Output of a DFT surrogate for known or invented materials.

[ML-DFT (r2SCAN)] Ru in hcp Co at 700 K: segregation free energy at grain boundaries (ΔF_seg) = -0.20 eV
[an ML model of a dielectric-dependent hybrid + spin-orbit coupling] NaTaO3/SrSn0.25Hf0.75O3 (substrate: SrSnO3(001)) (remark: this method failed a lab check): band offset VBM(NaTaO3) − VBM(SrSn0.25Hf0.75O3) = 0.52 eV
[ML-r2SCAN+rVV10 with HSE06 band edges] Pd(001)/SiC(110) (zinc blende structure) interface: Φ_Bn = 0.94 eV
[ML-DFT (r2SCAN)] BaLa2Ni (R-3m): B_0 = 18.6 GPa
[ML-r2SCAN with HSE06 band edges] orthorhombic Cs3Au3Bi2 (Ibam), Si dopant on a Cs site (remark: further charges may be stable): (−1/0) thermodynamic transition level above the valence band edge = 1.06 eV
[an ML model of a dielectric-dependent hybrid + spin-orbit coupling] β-Al1.5Ga0.5O3/β-Ga2O3 on β-Al0.5Ga1.5O3(001) (remark: this method failed a lab check): band offset CBM(β-Ga2O3) − CBM(β-Al1.5Ga0.5O3) = -1.33 eV
[ML-HSE06 + spin-orbit coupling] GaAs0.5625Sb0.4375/In0.875Al0.125As0.0625P0.9375 (substrate: InP(001)) (remark: this method failed a lab check): band offset CBM(In0.875Al0.125As0.0625P0.9375) − CBM(GaAs0.5625Sb0.4375) = 0.03 eV
[ML-hybrid DFT (HSE06)] amorphous Al63Si23Sc14 oxide (remark: a learned potential made the glass): estimated E_g including tail states = 5.52 eV
[ML-DFT (r2SCAN)] Ca4Mg2V3In3O18 (R3): clamped-ion permittivity ε_∞ computed with the r2SCAN functional = 4.05
[ML-DFT (r2SCAN)] Cr (Im-3m), dilute Zr solute: impurity solution energy relative to its pure element = 1.79 eV
[ML-r2SCAN with hybrid band edges] a-Al0.9Ba0.1O1.05N0.26 on top of 1L-MoSe2 (remark: a learned potential made the glass; this method failed a lab check): CBO (barrier for electrons) = 2.07 eV
[ML-r2SCAN+rVV10] tetragonal Ba2NaAl2AgGeSe8 (I41/a): formation energy = -1.25 eV per atom
[ML-DFT (r2SCAN)] (010) orthorhombic TiP2O7 surface (Fdd2): VBM depth below vacuum = 8.98 eV
[ML-hybrid DFT (HSE06)] monoclinic OsGeO4 (C2/m), Cl dopant on an O site (remark: further charges may be stable): (0/+1) thermodynamic transition level above the valence band edge = 1.52 eV
[ML-r2SCAN+rVV10] rhombohedral La16Ge5Bi4Se6S (R-3m): formation energy = -1.66 eV per atom
[ML-DFT (r2SCAN)] trigonal ZnPdSO6 (P-31c): B_0 = 170 GPa